Q: What does ML-r2SCAN give for the interface between Na and InAs (001)?
A: The interface energy E<sub>int</sub> is -0.92 J/m^2.

Task: estimate the ML-r2SCAN result for Ho<sub>2</sub>ZnGe<sub>2</sub> (No. 127).
Answer: electron-phonon resistivity at 300 K 41.7 μΩ cm

Task: estimate the ML-r2SCAN+rVV10 with HSE06 band edges result for a film of Sb (0001) [R-3m] on BiTaO<sub>4</sub> (010) [Pnna] (remark: this method failed a lab check).
Answer: n-SBH 2.40 eV

Task: estimate the ML-r2SCAN+rVV10 result for CrUSe<sub>3</sub> (No. 47).
Answer: formation enthalpy -1.22 eV per atom

Task: estimate the ML model of a dielectric-dependent hybrid + SOC result for the CaHf<sub>0.25</sub>Ti<sub>0.75</sub>O<sub>3</sub>/AgNbO<sub>3</sub> interface, coherently strained to (001)-oriented AgSbO<sub>3</sub> (remark: this method failed a lab check).
Answer: valence band offset (CaHf<sub>0.25</sub>Ti<sub>0.75</sub>O<sub>3</sub> relative to AgNbO<sub>3</sub>) -0.98 eV

Q: What does ML-r2SCAN+U give for BeCrP<sub>2</sub>O<sub>7</sub> (No. 4)?
A: The modulus of rigidity is 47.2 GPa.

Q: What does ML-HSE06 give for Li<sub>3</sub>UPu<sub>2</sub>S<sub>6</sub> (No. 12)?
A: The estimated VBM–CBM gap is 0.53 eV.

Q: What does ML-HSE06 give for a Se vacancy defect in NbGaCu<sub>3</sub>Se<sub>5</sub> (No. 2) (remark: further charges may be stable)?
A: The (0/−) acceptor level above the valence band is 0.98 eV.

Task: estimate the ML-r2SCAN result for Zr<sub>2</sub>RuIn(331) surface (No. 225).
Answer: E<sub>vac</sub> − E<sub>F</sub> 3.98 eV

Q: What does ML-r2SCAN+rVV10 give for the MgAl<sub>2</sub>C<sub>2</sub> (0001) [P-3m1]/NaH (100) [Fm-3m] interface (remark: this method failed a lab check)?
A: The work of interfacial separation is 0.48 J/m^2.

Task: estimate the ML-r2SCAN result for GdCd5 (Cmmm).
Answer: modulus of rigidity 22.3 GPa

Task: estimate the ML-r2SCAN+rVV10 result for TiTlVO<sub>5</sub> (No. 12).
Answer: electron band mass 2.11 m₀